Rough figures, taken from calculations and perturbed at random

Strontium substituting for zirconium complexed with lanthanum substituting for zirconium in m-ZrO2 was studied in approximate HSE06 (remark: the host may rearrange around La_Zr–Sr_Zr(0); the host may rearrange around Sr_Zr(0)), where its pairing energy for La_Zr^0 + Sr_Zr^0 -> (La_Zr-Sr_Zr)^0 (energy released on pairing) equals 0.56 eV.